Q: What does ML-r²SCAN+rVV10 give for cubic niobium carbide (100) on an orthorhombic YGe3 (001) substrate?
A: The contact potential is -0.42 eV.

Task: estimate the ML-DFT-r2SCAN result for Y2VAlGa [Imm2].
Answer: density 4.90 g/cm³